Crystal	Symmetry	System	Functional	Ionization potential [eV]
bismuth calcium sulfide (Bi2CaS4)	R-3m	(0001) surface	ML-DFT (r2SCAN)	6.7